Estimated by a model fitted to DFT

gallium arsenide (GaAs), vacant As site paired with an Al atom occupying a Ga lattice site (Va(As)–Al(Ga)) / ML-predicted hybrid DFT (HSE06) / E_b (positive = bound) for Al(Ga)⁰ + Va(As)⁺ → (Al(Ga)–Va(As))⁺ 0.21 eV
4H-SiC (P63mc), Cl on C's site next to Hf on Si's site / surrogate hybrid DFT (HSE06) / E_b (positive = bound) for Cl(C)⁰ + Hf(Si)⁰ → (Cl(C)–Hf(Si))⁰ 0.85 eV
gallium nitride (GaN), vacant Ga site paired with a Si atom occupying a Ga lattice site (Va(Ga)–Si(Ga)) / ML-predicted hybrid DFT (HSE06) / E_b (positive = bound) for Fermi energy at the valence band edge -0.3 eV
diamond-cubic Ge (Fd-3m), B on Ge's site next to interstitial Be / ML-estimated hybrid DFT (HSE06) / E_b (positive = bound) for Fermi energy at the conduction band edge 0.42 eV
InGaZnO4 (P2/m), Si on Ga's site next to interstitial Li, an ordered alloy / ML-predicted hybrid DFT (HSE06) / E_b (positive = bound) for Fermi energy at mid-gap -0.25 eV
bixbyite In2O3 (Ia-3), N on O's site next to Ta on In's site / ML-estimated hybrid DFT (HSE06) / E_b (positive = bound) for neutral defects 1.91 eV
zinc-blende CdTe (F-43m), Be on Cd's site next to a vacancy of Cd / ML-estimated hybrid DFT (HSE06) / E_b (positive = bound) for Be(Cd)⁰ + Va(Cd)²⁻ → (Be(Cd)–Va(Cd))²⁻ 0.02 eV
hafnium silicate (HfSiO₄) (I4₁/amd), K interstitial defect paired with an Y atom occupying a Hf lattice site (Kᵢ–Y(Hf)) / ML-predicted hybrid DFT (HSE06) / E_b (positive = bound) for Y(Hf)⁻ + Kᵢ⁺ → (Y(Hf)–Kᵢ)⁰ 0.49 eV
zinc oxide (ZnO), Y atom occupying a Zn lattice site paired with an Al atom occupying a Zn lattice site (Y(Zn)–Al(Zn)) / ML-predicted hybrid DFT (HSE06) / E_b (positive = bound) for neutral defects -0.42 eV
A-lanthanum oxide, La self-interstitial paired with a C atom occupying an O lattice site (Laᵢ–C(O)) / estimated hybrid DFT (HSE06) / E_b (positive = bound) for C(O)²⁻ + Laᵢ⁻ → (C(O)–Laᵢ)³⁻ 0.58 eV
monoclinic hafnium oxide, Y atom occupying a Hf lattice site paired with a Cu atom occupying a Hf lattice site (Y(Hf)–Cu(Hf)) / ML-hybrid DFT (HSE06) / E_b (positive = bound) for neutral defects 1.12 eV
ordered Hf₀.₅Zr₀.₅O₂ (Pc), Cu interstitial defect paired with a vacant Hf site (Cuᵢ–Va(Hf)), ordered alloy / estimated hybrid DFT (HSE06) / E_b (positive = bound) for Va(Hf)³⁻ + Cuᵢ²⁺ → (Va(Hf)–Cuᵢ)⁻ 3.72 eV
h-BN (P63/mmc), C on N's site next to Lu on B's site / ML-hybrid DFT (HSE06) / E_b (positive = bound) for C(N)⁻ + Lu(B)⁰ → (C(N)–Lu(B))⁻ 0.16 eV
MgO (Fm-3m), P on O's site next to Sn on Mg's site / surrogate hybrid DFT (HSE06) / E_b (positive = bound) for Fermi energy at the valence band edge -2.75 eV
ZnTe (F-43m), P on Te's site next to W on Zn's site / ML-estimated hybrid DFT (HSE06) / E_b (positive = bound) for P(Te)⁻ + W(Zn)²⁺ → (P(Te)–W(Zn))⁺ 1 eV
diamond cubic Si (Fd-3m), Al on Si's site next to Zn on Si's site / estimated hybrid DFT (HSE06) / E_b (positive = bound) for neutral defects 1.17 eV